Values estimated by a neural network for possibly hypothetical materials.

With ML-HSE06, we obtain for Si0.48Y0.29La0.23O1.74 glass (remark: a learned potential made the glass) a predicted band gap including tail states of 5.72 eV. With ML-r2SCAN+D3, we obtain for As53S47 glass (remark: a learned potential made the glass) a predicted electronic gap not counting tail states of 1.85 eV. Calculations on Al0.43Si0.32Ta0.25O1.91 glass with ML-r2SCAN (remark: a learned potential made the glass) yield a predicted band gap including tail states of 3.80 eV. Calculations on Se31Si27Te42 glass with ML-r2SCAN+D3 (remark: a learned potential made the glass) yield a predicted electronic gap not counting tail states of 1.56 eV. Calculations on As18Se10Te72 glass with ML-r2SCAN+D3 (remark: a learned potential made the glass) yield a predicted electronic gap not counting tail states of 0.95 eV. With ML-r2SCAN, we obtain for Ga0.48Ti0.46Y0.06OxNy glass (N/(N+O) = 0.4) (remark: a learned potential made the glass) a predicted band gap including tail states of 2.30 eV. Calculations on Si0.64Mg0.36OxNy glass (N/(N+O) = 0.29) with ML-r2SCAN (remark: a learned potential made the glass) yield a predicted band gap including tail states of 3.42 eV. Calculations on amorphous Ge85Sr8Al7 oxynitride with 14% N with ML-r2SCAN (remark: a learned potential made the glass) yield a predicted band gap including tail states of 2.95 eV.